At the ML-r2SCAN+U+rVV10 level, Ga(CH3O2N2)2·2H2O (C2/c) shows an electron effective mass of 2.8 m0. According to ML-r2SCAN+rVV10, Sr(O2)5 (P4/mmm) has an electron effective mass of 3.6 m0. At the ML-r2SCAN level, CdSnO3 (cadmium metastannate) (R-3) shows an electron effective mass of 0.205 m0. At the ML-r2SCAN+rVV10 level, CaYGaGeO6 (P21) shows an electron effective mass of 0.44 m0. At the ML-r2SCAN+U level, CaMnF4 (Cm) shows an electron effective mass of 0.59 m0. At the ML-r2SCAN level, CaAgTeCl (P4/nmm) shows an electron effective mass of 0.30 m0. According to ML-r2SCAN, Sc3AlN4 (P-43m) has an electron effective mass of 0.65 m0. According to ML-r2SCAN, Ga3O4F (C2/m) has an electron effective mass of 0.31 m0. At the ML-r2SCAN+rVV10 level, K3CeY2S6 (C2/m) shows an electron effective mass of 0.88 m0. According to ML-r2SCAN, KNa3GeO4 (P-1) has an electron effective mass of 0.44 m0. According to ML-HSE06 with spin-orbit coupling where it matters, over all directions, Cu2MgSnS4 (copper magnesium tin sulfide) (P21) has an electron effective mass of 0.214 m0. According to ML-r2SCAN+rVV10, CsLiZrBr6 (P-31c) has an electron effective mass of 11.0 m0. At the ML-r2SCAN+rVV10 level, Sr3BiI3 (Pm-3m) shows an electron effective mass of 0.41 m0. According to ML-r2SCAN, Ca3Zn6SnF20 (P1) has an electron effective mass of 0.97 m0. According to ML-r2SCAN+rVV10, Sc12Sn5S28 (P1) has an electron effective mass of 1.30 m0. According to ML-r2SCAN, Li4PtTiO6 (C2) has an electron effective mass of 3.0 m0.